Machine-learning estimates, not calculations

trigonal Sb2Te (0001) on fcc Cu (110) by ML-predicted r²SCAN+rVV10 → interfacial work of separation 1.47 J m-2
B2 TbMg (111) on monoclinic ZnSiO3 (100) by ML-predicted r²SCAN+rVV10 (remark: this method failed a lab check: work of separation) → interfacial work of separation 2.99 J m-2
Aea2 Si2CN4(100) on Fm-3m SrTe(100) by ML-predicted r²SCAN+rVV10 → interfacial work of separation 0.73 J m-2
orthorhombic NiGe (101) on rhombohedral MgAl2Se4 (0001) by ML-predicted r²SCAN+rVV10 (remark: this method failed a lab check: work of separation) → interfacial work of separation 0.29 J m-2
La (111) on top of ScN (001) (rock salt type) by ML-predicted r²SCAN+rVV10 (remark: this method failed its lab check) → interfacial work of separation 1.52 J m-2
Fm-3m PbTe(111) on R-3m Sr3P2O8(0001) by ML-predicted r²SCAN+rVV10 → interfacial work of separation 0.41 J m-2
Pm-3m PaIr3(110) on P4132 Mo3Al2C(100) by ML-predicted r²SCAN+rVV10 → interfacial work of separation 4.7 J m-2
bcc W (110) on tetragonal Mo5Si3 (100) by ML-predicted r²SCAN+rVV10 → interfacial work of separation 4.91 J m-2
P4/mmm MnPt(001) on Fm-3m Pd(111) by ML-predicted r²SCAN+rVV10 → interfacial work of separation 4.48 J m-2
P21/c Pd7Se2(001) on Cmcm ScSi(111) by ML-predicted r²SCAN+rVV10 → interfacial work of separation 2.83 J m-2
orthorhombic SrNbO3 (010) on fcc Pd (100) by ML-predicted r²SCAN+rVV10 → interfacial work of separation 3.25 J m-2
hexagonal Si3N4 (10-10) on layered LiNbO2 (0001) by ML-predicted r²SCAN+rVV10 → interfacial work of separation 2.08 J m-2